Estimated by a model fitted to DFT

ML-predicted r2SCAN+rVV10 gives cubic MgPd (110) on rhombohedral Sb$_{2}$Te$_{3}$ (0001) (remark: this method failed a lab check: work of separation) a work of separation of 0.98 J/m². ML-predicted r2SCAN+rVV10 gives cubic Sc$_{3}$InN (100) on cubic BaF$_{2}$ (111) (remark: this method failed a lab check: work of separation) a work of separation of 0.91 J/m². ML-predicted r2SCAN+rVV10 predicts that rutile RuO$_{2}$ (110) on orthorhombic PbCl$_{2}$ (100) (remark: this method failed a lab check: work of separation) has a work of separation of 0.89 J/m². ML-predicted r2SCAN+rVV10 gives Pbam Ru5Si3(010) on Pm-3m LaCd(100) a work of separation of 3.91 J/m². ML-predicted r2SCAN+rVV10 predicts that hexagonal perovskite Ba$_{5}$Nb$_{4}$O$_{15}$ (0001) on cubic Rb$_{2}$Se (111) has a work of separation of 0.9 J/m². ML-predicted r2SCAN+rVV10 gives Cmcm NiB(111) on Pnma Ca2Si(001) (remark: this method failed a lab check: work of separation) a work of separation of 2.01 J/m². ML-predicted r2SCAN+rVV10 gives cubic YB$_{6}$ (111) on cubic Si (111) (remark: this method failed a lab check: work of separation) a work of separation of 2.06 J/m². ML-predicted r2SCAN+rVV10 gives Ni (001) deposited on ReO$_{3}$ (110) (rhenium trioxide type) (remark: this method has passed no lab check, and failed one on pairs that react) a work of separation of 1.38 J/m². ML-predicted r2SCAN+rVV10 gives hexagonal NbB$_{2}$ (10-11) on TiSi2-type RuAl$_{2}$ (001) (remark: this method failed a lab check: work of separation) a work of separation of 2.83 J/m². ML-predicted r2SCAN+rVV10 predicts that trigonal HfS$_{2}$ (0001) on cubic Cs$_{2}$GeF$_{6}$ (111) has a work of separation of 0.19 J/m². ML-predicted r2SCAN+rVV10 predicts that zinc-blende ZnTe (110) on monoclinic Cu$_{2}$SiS$_{3}$ (010) has a work of separation of 0.21 J/m². ML-predicted r2SCAN+rVV10 gives hexagonal AlN (0001)B on rhombohedral MgPSe$_{3}$ (0001) a work of separation of 0.68 J/m². ML-predicted r2SCAN+rVV10 gives C2/m Ta2Te3(20-1) on Fd-3m C(110) (remark: this method failed a lab check: work of separation) a work of separation of 0.42 J/m². ML-predicted r2SCAN+rVV10 gives tetragonal TiAl (101) on trigonal SrMg$_{2}$Sb$_{2}$ (0001) (remark: this method failed a lab check: work of separation) a work of separation of 1.34 J/m². ML-predicted r2SCAN+rVV10 gives cubic MgAu (110) on CsCl-type NdCd (111) a work of separation of 1.72 J/m². ML-predicted r2SCAN+rVV10 gives β-Ta$_{2}$N (0001) on rutile RuO$_{2}$ (101) a work of separation of 5.78 J/m². ML-predicted r2SCAN+rVV10 gives cubic CoSi$_{2}$ (111) on cubic SrSe (100) (remark: this method failed a lab check: work of separation) a work of separation of 0.68 J/m². ML-predicted r2SCAN+rVV10 predicts that columbite CaNb$_{2}$O$_{6}$ (100) on cubic Ge (110) has a work of separation of 0.52 J/m². ML-predicted r2SCAN+rVV10 predicts that fcc Cu (100) on D03 LaMg$_{3}$ (100) has a work of separation of 2.24 J/m². ML-predicted r2SCAN+rVV10 gives Fd-3m ZrW2(111) on F-43m CdTe(111)B (remark: this method failed a lab check: work of separation) a work of separation of 2.55 J/m². ML-predicted r2SCAN+rVV10 gives Pt(001) on Pd2Si(10−11) (Fe2P structure) (remark: this method has passed no lab check, and failed one on pairs that react) a work of separation of 3.73 J/m². ML-predicted r2SCAN+rVV10 gives Pm-3m SrTl(100) on Pmmn Cu3Al(021) a work of separation of 2.05 J/m². ML-predicted r2SCAN+rVV10 gives β′-NbRu (111) on WC-type ZrTe (10-10) a work of separation of 2.16 J/m². ML-predicted r2SCAN+rVV10 predicts that TiAl(101) on WSi-ended W5Si3(110) (W5Si3 structure) (remark: this method has passed no lab check, and failed one on pairs that react) has a work of separation of 4.14 J/m².